Estimated by a model fitted to DFT

CdTe in F-43m, interstitial Cu diffusion, zinc-blende, charge +2 / surrogate r2SCAN / energy barrier for diffusion (excluding formation) 0.43 eV
rhombohedral LiTaO3, interstitial Fe atom, q = 0 / ML-predicted r2SCAN / migration barrier 0.85 eV
Si in Fd-3m, interstitially diffusing Au [0], diamond-cubic / ML-estimated r2SCAN / kinetic barrier to long-range diffusion 0.29 eV
Al2O3 in R-3c, Cd interstitial in charge state 0, corundum / ML-r2SCAN / activation energy for migration 1.29 eV
CaF2, N atom at an interstitial site with charge +3, fluorite-type / surrogate r2SCAN / diffusion barrier 1.03 eV
HfO2 in Pca21, Te migration by the vacancy mechanism, polar orthorhombic, on O's site, paired with a vacancy of O, charge +2 / estimated r2SCAN / energy barrier for diffusion (excluding formation) 2.27 eV
Si2N2O in Cmc21, Mn migration by the interstitial mechanism, orthorhombic, charge +2 / surrogate HSE06 / kinetic barrier to long-range diffusion 0.41 eV
rhombohedral YOF, diffusing Mn interstitials, q = +3 / ML-predicted HSE06 / hopping barrier for long-range diffusion 1.98 eV
ZrO2, interstitial Pt atom in charge state +2, tetragonal / ML-predicted r2SCAN / migration barrier 2.23 eV
AlN in P63mc, interstitial P diffusion, wurtzite, charge +5 / estimated HSE06 / hopping barrier for long-range diffusion 3.08 eV
HfSiO4 in I41/amd, migration of interstitial tantalum, zircon-type, charge +1 / estimated r2SCAN / migration barrier 0.66 eV
cubic BAs in F-43m, interstitial vanadium diffusion, zinc-blende, 4+ charge state / ML-predicted r2SCAN / migration barrier 2.49 eV